Estimates for ideal, clean interfaces

Crystal & Theory & Remark & Work of separation [J/m²] \\
\hline
I4/mmm TiAl3(001) on Pbcn FeAl3Si2(001) & ML-predicted r2SCAN+rVV10 & - & 3.53 \\
tetragonal CuGaS2(110)/cubic HfPdSn(110) junction & ML-predicted r2SCAN+rVV10 & - & 1.66 \\
orthorhombic NiSi(111)/orthorhombic SrSn(010) junction & ML-predicted r2SCAN+rVV10 & - & 1.68 \\
triclinic Nb2Se9(010)/rhombohedral KHoS2(10-14) junction & ML-predicted r2SCAN+rVV10 & - & 0.52 \\
tetragonal TaO2(100)/cubic TiIr3(111) junction & ML-predicted r2SCAN+rVV10 & - & 3.06 \\
Al(111) in contact with Li3PO4(110) & ML-predicted r2SCAN+rVV10 & this method failed a lab check: a work of adhesion's change between two substrates & 0.55 \\
orthorhombic SrSn(010)/monoclinic In2Ge2O7(010) junction & ML-predicted r2SCAN+rVV10 & this method failed a lab check: work of separation & 1.89 \\
cubic Mo3Si(100)/cubic Ir(100) junction & ML-predicted r2SCAN+rVV10 & - & 5.41 \\
orthorhombic OsSb2(010)/cubic K2Te(110) junction & ML-predicted r2SCAN+rVV10 & - & 0.52 \\
tetragonal YPO4(100)/InSe(0001) (P63/mmc) junction & ML-predicted r2SCAN+rVV10 & - & 0.28 \\
tetragonal Ta2Ni(211)/orthorhombic Pd3S(110) junction & ML-predicted r2SCAN+rVV10 & - & 4.81 \\
orthorhombic Hf3AlN(021)/cubic VTc(110) junction & ML-predicted r2SCAN+rVV10 & - & 4.59 \\
rhombohedral Ni3C(01-12)/trigonal CaMg2N2(10-11) junction & ML-predicted r2SCAN+rVV10 & this method failed a lab check: work of separation & 2.48 \\
orthorhombic YGe(010)/orthorhombic Cs2Se3(010) junction & ML-predicted r2SCAN+rVV10 & this method failed a lab check: work of separation & 1.4 \\
hexagonal MgMoN2(10-12)/cubic CdS(100) junction & ML-predicted r2SCAN+rVV10 & - & 1.26 \\
tetragonal TaO2(100)/rhombohedral B(01-12) junction & ML-predicted r2SCAN+rVV10 & this method failed a lab check: work of separation & 2.9 \\
TaN(10-10) (P-6m2)/rhombohedral KHoS2(10-11) junction & ML-predicted r2SCAN+rVV10 & this method failed a lab check: work of separation & 0.44 \\
tetragonal MnPt(001)/cubic LiF(100) junction & ML-predicted r2SCAN+rVV10 & this method failed a lab check: work of separation & 0.75 \\
rhombohedral Ba3Nb2O8(01-12)/orthorhombic FeAs2(001) junction & ML-predicted r2SCAN+rVV10 & - & 0.85 \\
tetragonal PbTiO3(100)/cubic Na2Se(111) junction & ML-predicted r2SCAN+rVV10 & - & 0.93 \\
tetragonal Cu2ZnSnS4(100)/tetragonal CaHBr(001) junction & ML-predicted r2SCAN+rVV10 & - & 0.23 \\
tetragonal InGaP2(100) [zincblende (110)]/orthorhombic Rb2S5(001) junction & ML-predicted r2SCAN+rVV10 & - & 0.33 \\
orthorhombic Sc2Te3(001)/cubic HoAuSn(110) junction & ML-predicted r2SCAN+rVV10 & - & 1.22 \\
cubic Pt(111)/cubic LaAlO3(110) junction & ML-predicted r2SCAN+rVV10 & this method failed a lab check: work of separation & 1.49 \\
tetragonal W2B(001)/orthorhombic CaSnO3(010) junction & ML-predicted r2SCAN+rVV10 & this method failed a lab check: work of separation & 3.91 \\
orthorhombic K2PtS2(011)/4H SiC(10-10) junction & ML-predicted r2SCAN+rVV10 & - & 0.79 \\
cubic Mo(110)/tetragonal PdHg(110) junction & ML-predicted r2SCAN+rVV10 & - & 3.15 \\
cubic V3Sn(110)/trigonal SiO2(10-10) junction & ML-predicted r2SCAN+rVV10 & this method failed a lab check: work of separation & 3.35 \\
cubic PdCu3(100)/trigonal Ag2BaS2(0001) junction & ML-predicted r2SCAN+rVV10 & this method failed a lab check: work of separation & 1.56 \\
cubic NbO(100)/orthorhombic CaBr2(010) junction & ML-predicted r2SCAN+rVV10 & this method failed a lab check: work of separation & 0.93 \\
4H SiC(0001)A/hexagonal GaS(0001) junction & ML-predicted r2SCAN+rVV10 & - & 1.11 \\
hexagonal ZrTe(10-10)/orthorhombic Co2Si(001) junction & ML-predicted r2SCAN+rVV10 & - & 1.49 \\